Estimated by a model fitted to DFT

Compound; Method; Remark; Work of separation [J/m²]
RuGa2(111) covered by ZnF2(100); ML-predicted r²SCAN+rVV10; -; 0.71
P4/mmm TiAl(101) on Pm-3m CoAl(110); ML-predicted r²SCAN+rVV10; -; 3.92
Ca2Si(100) covered by BaAg5(0001); ML-predicted r²SCAN+rVV10; this method failed a lab check: work of separation; 1.25
PrOCl(001) covered by ScF3(110); ML-predicted r²SCAN+rVV10; -; 0.68
BaAl2Te4(100) covered by ScTe(10-10); ML-predicted r²SCAN+rVV10; this method failed a lab check: work of separation; 0.4
BaSi2O5(100) covered by TmIn3(100); ML-predicted r²SCAN+rVV10; this method failed a lab check: work of separation; 0.71
CaNb2O6(100) covered by AgAuF4(100); ML-predicted r²SCAN+rVV10; -; 0.85
tetragonal HfO2(100) covered by Ta2N(11-2-1); ML-predicted r²SCAN+rVV10; this method failed a lab check: work of separation; 1.93
I-42d CuGaS2(110) on C2/c LiTa3O8(110); ML-predicted r²SCAN+rVV10; -; 0.51
P63/mcm Hf5Ge3(10-11) on P4/mmm NbIr(100); ML-predicted r²SCAN+rVV10; -; 4.89
Ag3AsS4(010) covered by CaF2(111); ML-predicted r²SCAN+rVV10; -; 0.34
NbAs2(20-1) covered by hexagonal NbN(10-10); ML-predicted r²SCAN+rVV10; -; 1.01
Fm-3m Ag(111) on I4/mmm BaO2(110); ML-predicted r²SCAN+rVV10; this method failed a lab check: work of separation; 0.59
TiSe2(0001) covered by Co2MnSi(111); ML-predicted r²SCAN+rVV10; -; 1.78
Fd-3m LaRu2(111) on P4/mmm CoPt(001); ML-predicted r²SCAN+rVV10; -; 3.37
BeTe(100) covered by SrS2(112); ML-predicted r²SCAN+rVV10; -; 1.08
P-4m2 Ga2AsP(100) [zincblende (110)] on I-42m Cu2CdSnTe4(101); ML-predicted r²SCAN+rVV10; -; 0.67
LaSe(100) covered by NbGa3(001); ML-predicted r²SCAN+rVV10; -; 1.58
Pm-3m YbIn(100) on C2/c Bi2Ti4O11(100); ML-predicted r²SCAN+rVV10; this method failed a lab check: work of separation; 2.25
TiO2(112) [I4_1/amd] covered by BaCO3(101); ML-predicted r²SCAN+rVV10; -; 0.59
VIr3(100) covered by MoB(001); ML-predicted r²SCAN+rVV10; -; 6.15
P63/mmc Tc(0001) on Fm-3m Cu(110); ML-predicted r²SCAN+rVV10; -; 3.65
Nb2C(100) covered by InTe(111); ML-predicted r²SCAN+rVV10; -; 2.26
AgMg(110) on Al-ended Nb2AlC(0001) (211 MAX structure); ML-predicted r²SCAN+rVV10; this method has passed no lab check, and failed one on pairs that react; 2.45